Estimates, from a fitted model

For each compound: ML-estimated room-temperature resistivity [μΩ cm]; ML-estimated Debye temperature θ_D [K]; ML-estimated highest phonon frequency [cm^-1]
La0.56Lu0.44As: 165 280 194
Ir0.9409Rh0.0291Te2: 135 230 199
Pb2Mn: 104 150 134
VFe5O2 (I4/mcm): 216 420 489
NiC6: 39.8 780 1608
Zr7Pd3: 72 240 223
In2Ge: 28.9 160 146
EuNb2Al9: 44.9 500 381
DyFe2B2: 43.5 470 639
RbRu2O6: 350 310 731
MnSiIr: 163 350 427
LaZr2B2C: 69 440 729
LaZn2Si2: 36.2 370 356
LaRhAsO: 331 310 441
Ce3Pd23In11: 49.7 230 219
Ti2GeN (P63/mmc): 28.1 530 575
CuSb3: 63 220 193
GeMo2: 88 460 325
GdPt4Sn: 106 230 221
Ca2AlGe2: 84 350 329
CaCr2As2 (I4/mmm): 52 270 281
CeP2Rh2: 104 360 410
TbGaSi: 49.0 360 341
Ta0.73Mo0.27: 17.0 280 217
Fe1.7Ni1.3P: 163 420 417
CePtIn3.92Co0.08: 40.7 200 186
Ta6Ga6La: 84 340 289
Ag2GaP1.3Nb0.7: 82 230 355
SmHgIr (P-62m): 74 190 177
PrScMn: 167 200 235
LaOSb3: 95 210 354
ScFe6Sn6: 111 360 282